ML estimates for possibly hypothetical materials (not calculations):

Calculations on amorphous Si57Ga43 oxynitride with 19% N with ML-r2SCAN with HSE06's shift (remark: a learned potential made the glass; this method failed a lab check) yield a predicted Tauc-plot optical bandgap of 4.44 eV.
Calculations on a-W–Te–S (8 at.% W, 30 at.% Te and 62 at.% S) with ML-r2SCAN with HSE06's shift (remark: a learned potential made the glass; this method failed a lab check) yield a predicted Tauc-plot optical bandgap of 1.05 eV.